| Crystal | Symmetry | Case | Method | Remark | Result |
|---|---|---|---|---|---|
| LaCo5 on CdTe(001) | - | - | ML-r2SCAN with HSE06 band edges | this method failed a lab check | n-type SBH 0.0 eV |
| amorphous Zn65Al19In16 oxide | - | - | ML-r2SCAN+rVV10 | a learned potential made the glass | E 100 GPa |
| Ag$_2$BaS$_2$(10$\bar{1}$1) (P$\bar{3}$m1) covered by GeO$_2$(110) (P4$_2$/mnm) | - | - | ML-r2SCAN+rVV10 | this method failed a lab check | work of separation 0.7 J m-2 |
| Ti4MoTe4 | I4/m | - | ML-DFT-r2SCAN | - | ρ(300 K) 114 μΩ-cm |
| amorphous Si41Al29Ta25Ti5 oxide | - | - | ML-DFT-HSE06 | a learned potential made the glass | predicted bandgap with tail states 4.7 eV |
| β-AlGaO$_3$–β-Al$_{1.5}$Ga$_{0.5}$O$_3$ heterointerface, coherently strained to ($\bar{2}$01)-oriented β-Al$_{0.5}$Ga$_{1.5}$O$_3$ | - | - | an ML model of a dielectric-dependent hybrid + SOC | this method failed a lab check | valence-band offset (β-AlGaO$_3$ minus β-Al$_{1.5}$Ga$_{0.5}$O$_3$) 0.2 eV |
| (112) Li1 O2 Rb5 Te1 surface | P4/mmm | - | ML-DFT-r2SCAN | - | ionization energy 1.8 eV |
| F2 Nb1 O4 V1 | P1 | - | ML-r2SCAN+rVV10 | - | m$_e$* 1.4 m_e |
| glassy Mg0.66Si0.17Ta0.17O1.425 | - | - | ML-DFT-HSE06 | a learned potential made the glass | predicted bandgap with tail states 5.1 eV |
| Bi1 O3 Y1 | R3m | - | ML-DFT-r2SCAN | - | static relative permittivity 14 |
| Cu2 Sc2 Sn1 | Pbcn | - | ML-DFT-r2SCAN | - | modulus of rigidity 47 GPa |
| B1 Pd5 Sc1 | P4/mmm | - | ML-DFT-r2SCAN | - | ħω_p 4.2 eV |
| Ba1 Ca7 O32 Zr12 | Cm | - | ML-DFT-r2SCAN | - | modulus of rigidity 48 GPa |
| Au1 Hf3 Rh2 Zn3 | P$\bar{6}$m2 | - | ML-DFT-r2SCAN | - | ħω_p 3.6 eV |
| V5Cr4Ge5Pt6 | Cmmm | - | ML-DFT-r2SCAN | - | incompressibility 153 GPa |
| Li4 Pa3 S12 Ta1 | P3 | - | ML-DFT-r2SCAN | - | static relative permittivity 29 |
| Li(110)/C54-type TiSi$_2$(001) interface | - | - | ML-r2SCAN+rVV10 | this method failed a lab check | work of separation 1.9 J m-2 |
| As1 Ba4 O12 P1 Y2 | I4/m | - | ML-DFT-HSE06 | - | electronic dielectric constant 3.8 |
| Co5 Cu5 Mg1 Sn1 | P6mm | - | ML-DFT-r2SCAN | - | ħω_p 4.1 eV |
| Pt2 S7 Se1 Ti1 | P$\bar{3}$1m | - | ML-G0W0 with spin-orbit coupling | - | predicted bandgap 0.8 eV |
| Sb$_2$Te$_3$(0001) (R$\bar{3}$m) covered by Fe(110) (Im$\bar{3}$m) | - | - | ML-r2SCAN+rVV10 | this method failed a lab check | work of separation 1.7 J m-2 |
| amorphous Si$_{31}$C$_{28}$H$_{26}$N$_{15}$ (density 2.011 g/cm³) | - | - | ML-DFT-r2SCAN | a learned potential made the glass | static dielectric constant ε$_0$ 6.4 |
| amorphous Zn50Ga22Ta17W11 oxide | - | - | ML-r2SCAN+rVV10 | a learned potential made the glass | E 80 GPa |
| (010) Ca2 In1 Se5 Y1 surface | Cmc2$_1$ | from the bulk band edges | ML-r2SCAN+rVV10 | - | ionization energy 6.3 eV |